Machine-learning estimates for possibly hypothetical materials:

KFeSnO4 (P21/c) by ML-r2SCAN+U -> average volume per atom 15.0 Å³/atom
SrLi5SnIBrN3 (P-1) by ML-r2SCAN shifted to the HSE06 gap -> birefringence at 589 nm 0.069